{"compound": "amorphous HfO2 with a largely disordered Zr3Pt metal gate, with 4.5 interfacial O atoms per nm²", "method": "ML-r²SCAN", "remark": "a learned potential made the glass", "unrelaxed work of separation [J/m^2]": 3.87}
{"compound": "Mn5As2OS", "space_group": "Ibam", "method": "ML-r²SCAN", "effective mass of holes [m_e]": 1.06}
{"compound": "bilayer Ag2IF(H2O)", "method": "ML-r2SCAN+rVV10", "remark": "this method failed a lab check", "ideal work of separation [J/m^2]": 0.568}
{"compound": "Y2ZnCrAu4", "space_group": "Cmcm", "method": "ML-r²SCAN", "ΔE_f [eV/atom]": -0.62}
{"compound": "film of tetragonal W5Si3(110) on trigonal CaMg2Bi2(0001)", "method": "ML-r2SCAN+rVV10 with HSE06 band edges", "remark": "this method failed a lab check", "barrier height Φ_Bn [eV]": 0.58}
{"compound": "Sb2OS2", "space_group": "P-1", "method": "ML-r2SCAN+rVV10", "remark": "without LO-TO splitting", "highest-frequency Γ mode without LO–TO splitting [1/cm]": 629}
{"compound": "Sr2Au7In12", "space_group": "P-6", "method": "ML-r²SCAN", "bulk modulus B_0 [GPa]": 68}
{"compound": "Mg31PtN48", "space_group": "Cm", "method": "ML-r²SCAN", "bulk modulus B_0 [GPa]": 119}
{"compound": "Al2CTe", "space_group": "I-42d", "system": "interstitial hydrogen atom (H_i)", "method": "an ML model of the study of a defect (r2SCAN, against HSE06's band edges)", "remark": "further charges may be stable", "defect formation energy at mid-gap under the most favorable growth conditions [eV]": 0.81}
{"compound": "La3BeCO2", "space_group": "P4/mmm", "system": "(112) facet", "method": "ML-r²SCAN", "work function Φ [eV]": 2.06}
{"compound": "CdMn3S4", "space_group": "P-43m", "system": "(311) facet", "method": "ML-r²SCAN", "ionization potential [eV]": 5.61}
{"compound": "CdNbO3F", "space_group": "P21/m", "method": "ML-G0W0 with spin-orbit coupling", "predicted energy band gap [eV]": 5.87}
{"compound": "C15H21NO3", "space_group": "P2_1", "method": "ML-r2SCAN+rVV10", "electron effective mass [m_e]": 8.0}
{"compound": "LuCr3H", "space_group": "Pm-3m", "method": "ML-r²SCAN", "bulk modulus B_0 [GPa]": 84}
{"compound": "FeRu4Si3", "space_group": "P4/mmm", "system": "(110) facet", "method": "ML-RPBE", "E_ads(C) from RPBE [eV]": 2.07}
{"compound": "InAsP (81.25% P)/InGaAs (18.75% In) heterojunction grown on InAs0.625P0.375(001)", "method": "ML-HSE06 with spin–orbit coupling", "remark": "this method failed a lab check", "conduction band offset ΔE_c (positive if lower in InAs0.1875P0.8125) [eV]": -0.21}
{"compound": "BaTb2TiSe7", "space_group": "P-3m1", "method": "ML-r2SCAN+rVV10", "isotopically pure average lattice thermal conductivity at 300 K (r2SCAN, BTE) [W/(m·K)]": 1.19}
{"compound": "AgAlSiS4", "space_group": "I-4", "method": "ML-HSE", "predicted energy band gap [eV]": 3.93}
{"compound": "amorphous ZrO2 with a largely disordered HfY metal gate, with 4.5 interfacial O atoms per nm²", "method": "ML-r²SCAN", "remark": "a learned potential made the glass; this method failed a lab check", "effective workfunction Φ_eff [eV]": 3.44}
{"compound": "MgSe/In0.375Al0.625As0.75Sb0.25 heterojunction grown on InAs(001)", "method": "ML-HSE06 with spin–orbit coupling", "remark": "this method failed a lab check", "valence band offset ΔE_v (positive if lower in In0.375Al0.625As0.75Sb0.25) [eV]": -1.82}
{"compound": "LiY(BH4)4", "space_group": "Cmcm", "method": "ML-HSE", "electronic dielectric constant": 2.44}
{"compound": "amorphous silicon tantalum magnesium oxynitride (Ta/(Si+Ta+Mg) = 0.25, Mg/(Si+Ta+Mg) = 0.11, N/(N+O) = 0.05)", "method": "ML-r²SCAN", "remark": "a learned potential made the glass", "ΔE_f [eV/atom]": -2.80}
{"compound": "amorphous silicon strontium germanium oxynitride (Sr/(Si+Sr+Ge) = 0.23, Ge/(Si+Sr+Ge) = 0.14, N/(N+O) = 0.3)", "method": "ML-r²SCAN", "remark": "a learned potential made the glass", "ε(0)": 8.3}
{"compound": "Au", "system": "dilute-limit As incorporation", "method": "ML-r²SCAN", "dissolution energy from the elemental solute [eV]": 0.94}
{"compound": "interface between TiAl(101) and calcite-type CaCO3(10−14)", "method": "ML-r2SCAN+rVV10 with HSE06 band edges", "barrier height Φ_Bn [eV]": 2.72}
{"compound": "Ba2YVO6", "space_group": "Ibam", "method": "ML-r2SCAN+U", "effective mass of holes [m_e]": 2.26}
{"compound": "VIr on BeTe(110)", "method": "ML-r²SCAN", "interfacial energy per unit area (γ_int) [J/m^2]": 1.40}
{"compound": "SrGe3Se4", "space_group": "Pm", "system": "Sr on Se's site", "method": "ML-r2SCAN with HSE06 band edges", "remark": "further charges may be stable", "(1-/0) defect level above the top of the valence band [eV]": 0.79}
{"compound": "ZrSc3Al7Zn21", "space_group": "P4/mmm", "method": "ML-r²SCAN", "ΔE_f [eV/atom]": -0.24}
{"compound": "K3NaH4", "space_group": "Pm-3m", "method": "ML-r²SCAN", "electron effective mass [m_e]": 0.56}
{"compound": "Al12Ga4Se12S3O", "space_group": "P6_3mc", "method": "ML-GW (G0W0@r2SCAN)", "predicted energy band gap [eV]": 2.64}
{"compound": "cubic Rb2KInF6", "system": "(331) facet, from the bulk band edges", "method": "ML-HSE", "ionization potential [eV]": 8.66}